Estimates, from a fitted model

Columns: ML-estimated elastic modulus E [GPa]; ML-estimated enthalpy of formation [eV/atom]; ML-estimated linear thermal expansion coefficient [10⁻⁶/K]
GeC1.017B0.0105Mo0.0045, 349 0.17 3.5
Cs4SbAsS2O12, 32.0 -1.9 26
Hf0.96Zr0.04C0.94, 442 -1.1 7.1
Na2SrMn2O2 (I4_1/amd), 79 -1.6 20
GaCo3C, 240 -0.10 10
Mn0.56Fe0.44, 190 -0.03 15
Er4Co0.1675Fe0.5025Ga12, 128 -0.53 17
Nb6.2Co6.8, 245 -0.18 9